MnNi2CaN in P4/mmm; ML-r2SCAN; interband ε2 (3 eV) 9.7
Mn2Ti in R-3m; ML-r2SCAN; interband ε2 (3 eV) 17.5
AlRh3Y3 in Cm; ML-r2SCAN; interband ε2 (3 eV) 13.4
Sr2MgZnNi3 in C2/m; ML-r2SCAN; interband ε2 (3 eV) 9.2
GaSbSn4 in Pmm2; ML-r2SCAN; interband ε2 (3 eV) 15.3
YMg2Ga4Sn3 in C2/m; ML-r2SCAN; interband ε2 (3 eV) 15.7
Mg20Pd6SiTi in Immm; ML-r2SCAN; interband ε2 (3 eV) 9.4
BaCa2Au2 in Pbca; ML-r2SCAN; interband ε2 (3 eV) 2.70